Output of a DFT surrogate for materials that may not exist:

bismuth copper oxyselenide [P4/nmm], V_Bi⁰ center, Bi-rich by ML-DFT (r2SCAN) -> formation energy 1.23 eV
tetragonal Nb5Te4(110)/fcc Cu(111), coincidence cell 3 by ML-r²SCAN+rVV10 (remark: this method failed a lab check) -> work of separation 1.42 J m-2
monoclinic SrBi2O4(100) covered by tetragonal TiAlN2(001) [rock salt (100)] by ML-r²SCAN+rVV10 with HSE06 band edges (remark: this method failed a lab check) -> E_c − E_F at the interface 0.04 eV
tetragonal Ba2ZnN2(001) covered by anti-ThCr2Si2-type La2BiO2(101) by ML-r²SCAN+rVV10 with HSE06 band edges (remark: this method failed a lab check) -> E_c − E_F at the interface 0.43 eV
LaPd3 on AlGaN2(000-1) by ML-DFT (r2SCAN) -> interface energy E_int 1.56 J m-2
LiLaCuGe2Ru3(101) surface [P4] by ML-DFT (r2SCAN) -> vacuum work function 3.73 eV
Y16VMo15O48 [P-1], at 300 K by ML-DFT (r2SCAN) -> lattice thermal conductivity κ_l in the absence of isotopic disorder 7.0 W m⁻¹ K⁻¹
C10H18CuN4O14V4 [P-1] by ML-r²SCAN+rVV10 -> estimated band gap 1.41 eV
zirconium [P63/mmc], Ce at infinite dilution by ML-DFT (r2SCAN) -> impurity solution energy relative to its pure element 0.52 eV
bilayer CrAsSe3 by ML-r²SCAN+rVV10 (remark: this method failed a lab check) -> work of separation 0.307 J m-2
PtSi3As2 [P1], C_As center by ML-r²SCAN with HSE06 band edges (remark: further charges may be stable) -> ε(−1/0) − E_v 0.00 eV
SrIrIn2(130) surface [Cmcm] by ML-r²SCAN+rVV10 -> surface energy 1.00 J m-2
La6BeTe12Mo3O43 [Fdd2] by ML-DFT (r2SCAN) -> effective hole mass 8.4 m_e
AlMnTa2O8(010) surface [Cmm2] by ML-DFT (r2SCAN) -> ionization energy 6.87 eV
MgZrPt4Ge2 [Amm2] by ML-DFT (r2SCAN) -> compression modulus 171 GPa
Se2O [C2221] by ML-DFT (r2SCAN) -> compression modulus 9.6 GPa
Sn(PO3)2 [Pa-3] by ML-DFT (r2SCAN) -> total (electronic + ionic) dielectric constant 9.8
amorphous Sc92Te8 oxide by ML-r²SCAN+rVV10 (remark: a learned potential made the glass) -> mass density (ρ) 4.11 g/cm^3
CaVO3(010) surface [Cmcm], from the bulk band edges by ML-hybrid DFT (HSE06) -> ionization energy 5.52 eV
melilite-type barium magnesium disilicate, Sb_Si center, in the growth that favours it most by ML-r²SCAN with HSE06 band edges (remark: further charges may be stable) -> formation energy ΔE_f with the Fermi level at the center of the bandgap 1.36 eV
BiSnP [P-1] by ML-r²SCAN+rVV10 -> Drude plasma frequency 5.60 eV
rhombohedral Bi2Te2S(0001)/cubic GaAs(111)B by ML-r²SCAN+rVV10 (remark: this method failed a lab check) -> work of separation 0.36 J m-2
germanium(IV) sulfide [I-42d] by ML-r²SCAN+rVV10 -> modulus of rigidity 17.5 GPa
La2RhCu3P4 [P-4m2] by ML-DFT (r2SCAN) -> Drude plasma frequency 3.61 eV